Learned estimates of DFT results for possibly hypothetical materials

ML-r2SCANh run on Li3NbMo2Se4 (P-1) finished: enthalpy of formation = -0.98 eV per atom
an ML model of a dielectric-dependent hybrid+SOC run on β-(In0.125Ga0.875)2O3/β-Al1.25In0.5Ga0.25O3 heterojunction, coherently strained to (010)-oriented β-Lu0.25Ga1.75O3 (remark: this method failed a lab check) finished: barrier height for holes going from β-In0.25Ga1.75O3 to β-Al1.25In0.5Ga0.25O3 = 0.11 eV
ML-hybrid DFT (HSE06) run on Na3SbCr2O6 (C2/m) finished: predicted band-gap energy = 3.07 eV
an ML model of the study of adsorption in HSE06+D4 (starting from r2SCAN's structures) run on V2Cd2N (P-3m1), (0001) surface finished: ΔE_O* (HSE06+D4) = 1.58 eV
ML-DFT (r2SCAN) run on K4In3GaP4 (Pm), (111) surface finished: ionization potential = 3.07 eV
ML-DFT (r2SCAN) run on interface between MoAl and a-ZrO2 (remark: a learned potential made the glass; this method failed a lab check) finished: effective metal work function = 3.77 eV
ML-DFT (r2SCAN) run on Ti3MnSi2 (Cmcm) finished: bulk modulus = 140 GPa
ML-r2SCAN and r2SCAN+rVV10 run on GeSbO3(AsO4) (P212121) finished: static dielectric constant = 7.4